{"compound": "VCuGe2", "space_group": "P4/nmm", "method": "ML-DFT-r2SCAN", "R at λ = 550 nm [%]": 56.1}
{"compound": "BeZnGe2As4", "space_group": "I-4", "system": "interstitial As", "method": "ML-r2SCAN, against HSE06's band edges", "deepest defect energy level (above the VBM or below the CBM, whichever is closer) [eV]": 0.463}